Task: estimate the ML-r2SCAN meta-GGA result for Tl2Rh2SnS6 (space group P-31m).
Answer: electron effective mass m* 0.6 m0

Q: What does ML-r2SCAN meta-GGA give for the barium hafnium fluoride BaHf2F10 (space group C2/c, no. 15)?
A: The electron effective mass m* is 4 m0.

Q: What does ML-r²SCAN+rVV10 give for NSbSr4Te (space group P-1, no. 2)?
A: The electron effective mass m* is 0.4 m0.

Q: What does ML-r2SCAN meta-GGA give for BLi2N2Na (space group I4/mmm, no. 139)?
A: The electron effective mass m* is 0.5 m0.

Q: What does ML-r2SCAN meta-GGA give for KCON4H (space group P-1, no. 2)?
A: The electron effective mass m* is 7 m0.

Q: What does ML-r2SCAN meta-GGA give for Be3Ca3O12Te2 (space group Ia-3d, no. 230)?
A: The electron effective mass m* is 0.6 m0.

Q: What does ML-r2SCAN meta-GGA give for Be4Ge2N3O2S (space group Pc, no. 7)?
A: The electron effective mass m* is 0.8 m0.

Q: What does ML-r²SCAN+rVV10, without spin-orbit coupling, over all directions give for Mg2SiSe4 (space group Pnma)?
A: The electron effective mass m* is 0.5 m0.

Q: What does ML-r2SCAN meta-GGA give for the cesium mercury fluoride Cs3Hg2F7 (space group I4/mmm, no. 139)?
A: The electron effective mass m* is 0.6 m0.

Task: estimate the ML-r²SCAN+rVV10 result for C4H10SrN2O5 (space group P-1, no. 2).
Answer: electron effective mass m* 5 m0

Q: What does ML-r²SCAN+rVV10 give for Cs2CeYSe4 (space group P-3m1)?
A: The electron effective mass m* is 0.9 m0.

Q: What does ML-r2SCAN meta-GGA give for Mg14Mo7N32Si3Zn7 (space group I-42m, no. 121)?
A: The electron effective mass m* is 1.4 m0.